Estimated by a model fitted to DFT

Pnma Ni2Ge(100) on Pnma HfSi(001)
functional: estimated r²SCAN+rVV10
work of separation: 3.6 J/m²

P63/mmc Mg(10-10) on C2/c BiVO4(110)
functional: estimated r²SCAN+rVV10
remark: this method failed a lab check: work of separation
work of separation: 1.6 J/m²

V(110)/LaGaO3(010)
functional: estimated r²SCAN+rVV10
remark: this method failed a lab check: a work of adhesion's change between two substrates
work of separation: 4.1 J/m²

Pm-3n V3Sb(111) on Cmce Ga(001)
functional: estimated r²SCAN+rVV10
work of separation: 3.2 J/m²

I4/mmm La2BiO2(101) on top of Pbcn W2C(111)
functional: estimated r²SCAN+rVV10
work of separation: 2.6 J/m²

I4/mcm W5Si3(101) on top of Immm Nb3B4(001)
functional: estimated r²SCAN+rVV10
work of separation: 4.5 J/m²

P6_3/mmc Hf(10-10) on top of Fddd TiSi2(001)
functional: estimated r²SCAN+rVV10
work of separation: 3.8 J/m²

Im-3m Ta(111) on Pnnm CrB4(001)
functional: estimated r²SCAN+rVV10
work of separation: 5 J/m²

Fm-3m Au(111) on top of R3m NiS(11-20)
functional: estimated r²SCAN+rVV10
work of separation: 1.2 J/m²

Pnma CoB(001) on top of Pnma Nb2C(201)
functional: estimated r²SCAN+rVV10
work of separation: 4.7 J/m²

I4/mmm WSi2(001) on top of P6_3/mmc V2AlC(0001)
functional: estimated r²SCAN+rVV10
work of separation: 4.9 J/m²

P6_3/mmc Mg(0001) on top of Pm-3m NbIr3(110)
functional: estimated r²SCAN+rVV10
work of separation: 4 J/m²

Pm-3m TaIr3(111) on top of P6_3/mmc WSe2(0001)
functional: estimated r²SCAN+rVV10
remark: this method failed a lab check: work of separation
work of separation: 1.4 J/m²

Pm-3m BaNbO3(100) on I4/m Ti4O5(001)
functional: estimated r²SCAN+rVV10
work of separation: 2 J/m²

Cmcm CaAg(010) on top of Fd-3m YPt2(110)
functional: estimated r²SCAN+rVV10
work of separation: 2.3 J/m²

P6/mmm NbB2(11-20) on top of P6_3/mmc V2GaC(0001)
functional: estimated r²SCAN+rVV10
work of separation: 4.9 J/m²